According to ML-DFT-r2SCAN, Zn2CrS3 (space group Imm2) has a formation energy from the elements of -0.86 eV atom⁻¹.
At the ML-r2SCAN+U level, GaSnO3 (space group C2/c) (at 300 K) shows an isotopically pure lattice thermal conductivity of 6.3 W/(m K).